Estimated by a model fitted to DFT

formula; system; theory; result
Ga2O3; mobile interstitial He in charge state 0, β-phase; surrogate HSE06; kinetic barrier to long-range diffusion 0.37 eV
Ge; interstitial Sb atoms in charge state 0, diamond-cubic; ML-HSE06; long-range migration barrier 0.93 eV